Estimated by a model fitted to DFT

beta-Si3N4, yttrium substituting for silicon beside strontium substituting for silicon
functional: ML-HSE06
binding energy of the -1 complex: 0.86 eV

monoclinic Ga2O3, nitrogen atom occupying an oxygen site next to an oxygen atom at an interstitial site
functional: estimated HSE06
fixed-charge binding energy (q = -3): -0.59 eV

cubic ZnSe, 1NN complex of the Cl interstitial with the B_Zn substitutional defect
functional: ML-predicted HSE06
binding energy (positive if they attract) (B_Zn(+1) + Cl_i(-1) → B_Zn–Cl_i(0)): 0.88 eV

m-HfO2, complex of Sn in place of one Hf atom and an extra, interstitial H atom
functional: surrogate HSE06
binding energy with pair and constituents neutral: 1.13 eV

4H-SiC [P63mc], interstitial Li next to interstitial vanadium (V, which isn't a vacancy)
functional: ML-HSE06
pairing energy (EF at midgap, positive means attraction): 0.3 eV

B4 ZnO, Mo in place of one Zn atom next to a Na_Zn substitution
functional: ML-estimated HSE06
complex binding energy, Mo_Zn(+2) + Na_Zn(-1) → Mo_Zn–Na_Zn(+1): 0.99 eV

zircon-type ZrSiO4, Li on Si's site next to a vacancy of Si
functional: estimated HSE06
binding energy (positive if they attract) (Li_Si(0) + v_Si(0) → Li_Si–v_Si(0)): 1.76 eV

rutile TiO2, Cl replacing an O atom paired with an extra, interstitial K atom
functional: estimated HSE06
binding energy, neutral complex from neutral partners: -0.03 eV